Rough figures, taken from calculations and perturbed at random.

In the approximate r²SCAN+rVV10 description of monolayer tungsten disulfide supported on cobalt(10-10), the unrelaxed work of separation W_sep is about 0.76 J/m².
The unrelaxed work of separation W_sep for monolayer bismuth oxyiodide supported on yttrium(0001) (remark: the sheet didn't stay whole), according to approximate r²SCAN+rVV10, is 1.23 J/m².
Q: What is the approximate r2SCAN meta-GGA unrelaxed work of separation for crystalline V on amorphous ZrO2 with 2 O/nm² between them (remark: a learned potential made the glass)? A: 3.51 J/m².
The approximate r²SCAN+rVV10 number for the unrelaxed work of separation W_sep of monolayer germanium monosulfide supported on Ti2CCl2 is 0.17 J/m².
[approximate r2SCAN meta-GGA] The unrelaxed work of separation for crystalline Ta3Re on amorphous ZrO2 with 2 O/nm² between them (remark: a learned potential made the glass) is 4.03 J/m².
The value we adopt for the approximate r²SCAN+rVV10 unrelaxed work of separation W_sep of monolayer bismuth selenide supported on Td-WTe2 is about 0.34 J/m².
The approximate r2SCAN meta-GGA data give the unrelaxed work of separation for alumina with a CrFe metal gate (remark: a learned potential made the glass) as 2.54 J/m².
The value we adopt for the approximate r2SCAN meta-GGA unrelaxed work of separation of alumina with a crystalline Zr3TaN4 metal gate, with 4.5 interfacial O atoms per nm² (remark: a learned potential made the glass) is 4.52 J/m².
With approximate r²SCAN+rVV10, the unrelaxed work of separation W_sep for monolayer bismuth telluride supported on palladium(100) (remark: the sheet didn't stay whole) is about 2.91 J/m².
The short answer is that the approximate r2SCAN meta-GGA unrelaxed work of separation for zirconia with a largely disordered NiSc metal gate, with 4.5 interfacial O atoms per nm² (remark: a learned potential made the glass) is about 3.90 J/m².
In approximate r2SCAN meta-GGA, the unrelaxed work of separation associated with hafnium oxide with an AlCo metal gate (remark: a learned potential made the glass) is 2.17 J/m².
System: monolayer tin monoxide supported on tantalum carbide (100); functional: approximate r²SCAN+rVV10; unrelaxed work of separation W_sep: about 0.1 J/m².
Note that the approximate r2SCAN meta-GGA unrelaxed work of separation for hafnium silicate with an Ir3Mo metal gate (remark: a learned potential made the glass) is 2.13 J/m².
Approximate r2SCAN meta-GGA predicts the unrelaxed work of separation for hafnium silicate with a crystalline MoZrN2 metal gate (remark: a learned potential made the glass) to be 1.41 J/m².
The table lists the approximate r2SCAN meta-GGA unrelaxed work of separation for zirconia with an Ir3In metal gate (remark: a learned potential made the glass) as about 0.31 J/m².
The predicted unrelaxed work of separation W_sep for monolayer indium monoselenide supported on arsenic(0001), using approximate r²SCAN+rVV10, is about 0.14 J/m².
The approximate r2SCAN meta-GGA data give the unrelaxed work of separation for hafnium oxide with a crystalline HfNbN2 metal gate, with 2 interfacial O atoms per nm² (remark: a learned potential made the glass) as 4.41 J/m².
For monolayer hafnium disulfide supported on aluminum(110), approximate r²SCAN+rVV10 gives the unrelaxed work of separation W_sep as 0.9 J/m².
